Estimates, from a fitted model

Columns: ML-estimated energy gap [eV]; ML-estimated melting temperature [K]
MnTm2Ge2S6O: 2.4 1355
NbKGeO: 0.9 1393
Co(GeN)3: 1.5 1201
Fd-3m Na1.8Rb0.2NiSn3S8: 1.4 1023
Sr5TeS4: 3.9 2327
LuGa3S6: 2.9 1396
RbCd4In5Te12: 1.4 984
Gd2SiS5: 2.9 1643
Nd3SnO3: 0.51 1885
NbNdN2O: 1.8 2050
Ir0.05Ru0.95S1.97: 1.4 1876
ZnCs2Se2: 3.5 1066
Dy4N2O3: 2.6 2266
P2_12_12_1 Rb1.5As0.5S5: 2.3 655
AlN0.83As0.17: 4.1 2299
Fd-3m Cr1.9Ga0.1HgSe4: 0.71 1308
AlOP3Sr4: 1.8 1755
Mo5Pr6N4O34: 3.3 1250
MoSn2O5: 2.3 1118
Y(GaS2)3: 2.9 1335
BaH0.03F1.97: 10.3 1557
Ag3SBr0.22I0.78: 1.0 903
HfIn2Li2S6: 2.5 1264
Ba4Rb10Ge4S17: 3.5 1259
Tl2KBiCl6: 2.9 685
Cd0.8Ca0.2La2Ti3O10: 3.4 1817
Fe0.02Pt0.98SeS: 0.9 1213
Ge0.69Sn0.31O2: 4.2 1643
GaN0.6As0.4: 1.4 1591
F-43m ZnSe0.64S0.36: 2.9 1764
Cs2AgBi0.07Sb0.93Br6: 2.1 802
Ga5KTe6S2: 1.8 1027